crystal  space group  theory  modulus of rigidity (G) [GPa]
monoclinic Sr6Au3SeF16  P21/m  ML-r2SCAN  24.0